Machine-learning estimates, not calculations

MgO (Fm-3m), I on O's site next to Li on Mg's site by ML-estimated HSE06 (remark: shallow levels aren't counted) => +4/+2 level relative to the VBM 0.31 eV
tetragonal SnO, Ge replacing a Sn atom next to Ge in place of one Sn atom by estimated HSE06 => binding energy, neutral complex from neutral partners -0.03 eV
3C-SiC, complex of Cd at a C site and a Zr atom occupying a Si site by ML-predicted HSE06 => binding energy (positive if they attract) (between neutral defects) 0.75 eV
anatase TiO2 (I41/amd), N atom occupying an O site next to a Cl_i interstitial by surrogate HSE06 => pair binding energy (N_O(-1) + Cl_i(0) → N_O–Cl_i(-1)) 0.22 eV